Machine-learning estimates, not calculations

Hf0.5Zr0.5O2 in hafnia's polar orthorhombic form, with Hf and Zr in alternate (001) planes, nearest-neighbour pair of Na substituting for Zr and the V_Hf defect | surrogate HSE06 | charge-conserving binding energy for Na_Zr(-3) + v_Hf(-4) → Na_Zr–v_Hf(-7) -1.26 eV
zinc-blende BAs, complex of Ti in place of one B atom and an extra, interstitial Cl atom | surrogate HSE06 | binding energy (positive if they attract) (Ti_B(0) + Cl_i(-1) → Ti_B–Cl_i(-1)) 0.73 eV
fluorite CaF2, single Be atom replacing Ca and P at a site normally held by F on neighbouring sites | estimated HSE06 | fixed-charge binding energy (q = -2) 1.92 eV
diamond, Ge_C-Co_i complex | surrogate HSE06 | binding energy (positive if they attract) (Fermi level at the valence band's top) -0.19 eV
monoclinic HfO2 [P21/c], Cd on Hf's site next to Se on O's site | ML-HSE06 | binding energy, neutral complex from neutral partners 3.39 eV
3C-SiC [F-43m], complex of an Al_C substitution and Pt substituting for Si | ML-predicted HSE06 (remark: shallow levels aren't counted) | energy of the +2/+1 transition above the valence band top 0.12 eV
wurtzite AlN, Mo on Al's site next to Sn on Al's site | ML-HSE06 (remark: shallow levels aren't counted) | energy of the 0/-1 transition above the valence band top 4.31 eV
bixbyite Y2O3, 1NN complex of F occupying one O site with Li substituting for Y | surrogate HSE06 | binding energy for F_O(+1) + Li_Y(+1) → F_O–Li_Y(+2) 0.44 eV